Rough figures, taken from calculations and perturbed at random.

For the energy of segregation to the interface from within GaAs of F as an interstitial at the interface of Al0.25Ga0.75As on GaAs(001) (0.78×10¹⁴ per cm²), approximate r2SCAN meta-GGA yields -0.65 eV.
For the segregation energy normalized by the number of defects of a (10-14) grain boundary in ruthenium doped interstitially with carbon at position 1, approximate r2SCAN (VASP, on a learned potential's structure, cutoff ev: 450, mesh ang: 32, semicore: True) yields about -2.00 eV.
Within approximate r2SCAN meta-GGA, the energy of segregation to the interface from within Si0.5Ge0.5 for Si0.5Ge0.5 on Ge(001) with a substitutional Se impurity (Ge or Si site) at the interface (1.55·10¹⁴ at./cm²) (remark: the alloy is an ordered stand-in) comes to about 0.05 eV.
Note on the P(Ge)–P(Ge) center in α-quartz GeO2 (P3121, no. 152): metastable E_c − ε(+2/+1) with approximate HSE06 hybrid DFT is about 0.00 eV.
Next is AlAs0.875P0.125/Ge on Ge(110), where approximate HSE06 with spin–orbit coupling puts the ΔE_v (first layer relative to the second layer) at about -1.19 eV.
